At the ML-HSE06 with spin-orbit coupling where it matters, averaged at 300 K, over all directions level, ordered Mg0.5Zn0.5Te in Pna21 (carriers: holes) shows an average effective mass of holes with the HSE06 hybrid functional of 0.75 mₑ. According to ML-r²SCAN+rVV10, MgBiP2Se6 in R-3 has a hole mass of 1.66 mₑ. According to ML-r²SCAN+rVV10, C6H8KPO4 in C2/c has a hole mass of 9.6 mₑ. According to ML-r²SCAN+rVV10, Cs2GeAs2 in Ibam has a hole mass of 0.94 mₑ. According to ML-r²SCAN+U, Li4SbGa3O8 in P2/m has a hole mass of 1.60 mₑ. According to ML-r²SCAN+U, MgNiB4O8 in R3m has a hole mass of 10.4 mₑ. At the ML-r²SCAN+rVV10 level, K7RbTl4Ir4Cl24 in Imm2 shows a hole mass of 6.8 mₑ. At the ML-DFT-r2SCAN level, Ac2GaAlO6 in P21/m shows a hole mass of 1.80 mₑ. At the ML-r²SCAN+rVV10 level, C18H16N6 in P-1 shows a hole mass of 6.6 mₑ. According to ML-r²SCAN+rVV10, Gd(SH)S in Pnma has a hole mass of 1.02 mₑ. According to ML-r²SCAN+U, TiSiCO2 in Pm has a hole mass of 1.19 mₑ. According to ML-r²SCAN+rVV10, Li2Ag4PbBr8 in P-3m1 has a hole mass of 1.11 mₑ. At the ML-r²SCAN+rVV10 level, Zn3In2Te2S4 in P-1 shows a hole mass of 0.73 mₑ. At the ML-r²SCAN+rVV10 level, La2TeS2 in P-3m1 shows a hole mass of 0.79 mₑ. At the ML-DFT-r2SCAN level, BaSrAg2Se2F2 in P4mm shows a hole mass of 0.97 mₑ. According to ML-DFT-r2SCAN, MgBe4O5 in R3m has a hole mass of 2.14 mₑ. At the ML-r²SCAN+rVV10 level, Rb2RuBr4F2 in C2/m shows a hole mass of 3.14 mₑ. At the ML-r²SCAN+rVV10 level, C16H14N2O2S in P-1 shows a hole mass of 9.6 mₑ. At the ML-r²SCAN+rVV10 level, C6H10N3O11As2Tb in C2/c shows a hole mass of 13.3 mₑ. According to ML-DFT-r2SCAN, Cs2As2S5 in P1 has a hole mass of 3.5 mₑ. At the ML-r²SCAN+rVV10 level, ScAlSe3 in Ama2 shows a hole mass of 0.74 mₑ. At the ML-r²SCAN+rVV10 level, Ba4Ac3Ta3Ti3O22 in Pna21 shows a hole mass of 4.7 mₑ. According to ML-DFT-r2SCAN, Ba16AgCu15O24 in Cm has a hole mass of 15.4 mₑ. At the ML-r²SCAN+rVV10 level, K2InGaI4 in P2/m shows a hole mass of 1.83 mₑ.